Learned estimates of DFT results for materials that may not exist (not calculations)

Calculations on a neutral O vacancy in NaAlGe2O6 (space group P3c1) (O-rich) with ML-DFT (r2SCAN) yield a defect formation energy of 3.89 eV.

With ML-DFT (r2SCAN), we obtain for a neutral vacancy on the Sc sublattice in RhSc3C3I (space group P-4m2) (at the Sc-rich extreme) a defect formation energy of 4.28 eV.

Calculations on a neutral Cl vacancy in KHg5Cl11 (space group C2/m) (Cl-rich) with ML-DFT (r2SCAN) yield a defect formation energy of 2.02 eV.

Calculations on a neutral vacancy on the Ni sublattice in TaNiMo (space group Pmmn) (at the Ni-rich extreme) with ML-DFT (r2SCAN) yield a defect formation energy of 2.55 eV.